Surrogate-model predictions

ML-HSE06 hybrid DFT predicts that the S–Ba complex (SO–BaZr) in baddeleyite (zirconia) (remark: shallow levels aren't counted) has a (4+/2+) CTL above the VBM of 1.66 eV.

ML-estimated HSE06 hybrid DFT gives the Zr–W complex (ZrGa–WIn) in IGZO (P2/m, No. 10) (an ordered alloy) (remark: shallow levels aren't counted) a (4+/3+) CTL above the VBM of 1.82 eV.

ML-estimated r2SCAN meta-GGA predicts that Mo interstitial migration in corundum alumina (R-3c, No. 167) (q=+4) has a migration barrier of 3.76 eV.

estimated r2SCAN meta-GGA predicts that migration of the Sr_{Si}–V_{Si} pair in 4H-silicon carbide (P63mc, No. 186) (q=0) has a migration barrier of 4.73 eV.